Compound; Symmetry; Case; Theory; Remark; Result
Si(CN2)2; Pn-3m; -; ML-G0W0 with spin-orbit coupling; -; estimated bandgap energy 7.31 eV
GaAl3O6; R-3; interstitial Na; an ML model of the study of a defect (r2SCAN, against HSE06's band edges, with one trapped carrier's self-interaction removed); further charges may be stable; mid-gap defect formation energy in the most favourable chemical-potential limit 3.99 eV